At the ML-r²SCAN level, Ba3Zr2Ni24Sn36Ir3 in Fdd2 shows an imaginary part of the dielectric constant due to interband transitions at 5 eV of 9.
According to ML-r²SCAN, Y2Mg8Te3Pt11 in Cm has an imaginary part of the dielectric constant due to interband transitions at 5 eV of 6.7.
According to ML-r²SCAN, Y2NbPt4Ge3 in P-4m2 has an imaginary part of the dielectric constant due to interband transitions at 5 eV of 9.
According to ML-r²SCAN, Ce3Al4Cu9Ir6 in Fd-3m has an imaginary part of the dielectric constant due to interband transitions at 5 eV of 8.2.